Values estimated by a neural network for possibly hypothetical materials (not simulated directly):

According to ML-r2SCAN, CaZrSi (space group No. 129) has a phonon-limited resistivity at 300 K of 59 μΩ cm.